Surrogate-model predictions

We ran surrogate HSE06 on the first-neighbour pair formed by the Ca-on-Ga substitution and Al substituting for Ga in zinc-blende GaSb (space group F-43m) and found that its binding energy when E_F lies at mid-gap is 0 eV.
We ran ML-predicted HSE06 on the Be_Si-Br_O pair in low quartz (SiO2) and found that its charge-conserving binding energy for Be_Si(0) + Br_O(+1) → Be_Si–Br_O(+1) is 2.78 eV.
When In on Si's site next to Pd on Si's site in diamond cubic Si is calculated with ML-predicted HSE06, the binding energy for E_F pinned at mid-gap is 0.78 eV.
When Zn occupying one Ti site with C at a site normally held by Ti as its nearest neighbour in anatase (TiO2) is calculated with ML-estimated HSE06, the binding energy for C_Ti(0) + Zn_Ti(-2) → C_Ti–Zn_Ti(-2) is 0.47 eV.